These calculated values have been blurred a little, so none is exact

Formula; Space group; System; Theory; Remark; Result
HfO2; P21/c; As in interstitial configuration, q = +3, monoclinic; approximate r2SCAN; -; kinetic barrier to long-range diffusion (along [1 0 1]) 3.14 eV
silicon; -; sulfur replacing a silicon atom next to a Te_Si substitution; approximate HSE06; -; binding energy (positive if they attract) (between neutral defects) 2.16 eV
alpha-Al2O3; -; Zn on Al's site next to Zn on Al's site; approximate HSE06; -; transition level below conduction band (+2/+1) 8.3 eV
HfZrO4; Pc; first-neighbour pair formed by Ta at a site normally held by Hf and Sc occupying one Hf site, an ordered alloy; approximate HSE06; "some electrons of Sc_Hf–Ta_Hf(-5) may be the host's own; some electrons of Ta_Hf(-4) may be the host's own"; binding energy associated with Sc_Hf(-1) + Ta_Hf(-4) → Sc_Hf–Ta_Hf(-5) -0.24 eV